Learned estimates of DFT results for materials that may not exist (not simulated directly)

With ML-r2SCAN+U, we obtain for SrMnO2Re (C2/m) a DOS effective mass md* of the conduction band of 1.99 m0.
Calculations on Ag3B8Se7S3 (P63mc) with ML-r²SCAN yield a DOS effective mass md* of the conduction band of 1.14 m0.
With ML-r2SCAN+U, we obtain for KCoScF6 (C2/m) a DOS effective mass md* of the conduction band of 27 m0.
Calculations on tetragonal CsAgBaTe2 (I-4m2, #119) with ML-r2SCAN+rVV10 yield a DOS effective mass md* of the conduction band of 0.34 m0.
Calculations on tetragonal EuI2SiN4 (I-42d, #122) with ML-r²SCAN yield a DOS effective mass md* of the conduction band of 1.04 m0.
With ML-r2SCAN+rVV10, we obtain for FrLaSeS (Cm) a DOS effective mass md* of the conduction band of 1.10 m0.
Calculations on VF5 (P21) with ML-r2SCAN+rVV10 yield a DOS effective mass md* of the conduction band of 14.6 m0.
Calculations on triclinic C18H32CuS2O16 (P-1, #2) with ML-r2SCAN+rVV10 yield a DOS effective mass md* of the conduction band of 12.0 m0.
With ML-r2SCAN+rVV10, we obtain for monoclinic C8H8O14Pt2Sn4 (P21/c, #14) a DOS effective mass md* of the conduction band of 6.1 m0.
Calculations on triclinic HfTa7O20 (P1, #1) with ML-r2SCAN+U yield a DOS effective mass md* of the conduction band of 5.3 m0.
Calculations on monoclinic BaZnMn2F8 (C2/m, #12) with ML-r²SCAN yield a DOS effective mass md* of the conduction band of 0.51 m0.
Calculations on orthorhombic YSeCl (Pmmn, #59) with ML-r2SCAN+rVV10 yield a DOS effective mass md* of the conduction band of 1.70 m0.
Calculations on triclinic NiV2O7 (P-1, #2) with ML-r2SCAN+U yield a DOS effective mass md* of the conduction band of 5.1 m0.
Calculations on orthorhombic KRb3Ti8H4O16 (Fmm2, #42) with ML-r2SCAN+rVV10 yield a DOS effective mass md* of the conduction band of 7.2 m0.
With ML-r2SCAN+U, we obtain for rhombohedral MoHSO (R3m, #160) a DOS effective mass md* of the conduction band of 3.7 m0.
With ML-r²SCAN, we obtain for tetragonal Li2TlInTe4 (I-4, #82) a DOS effective mass md* of the conduction band of 0.43 m0.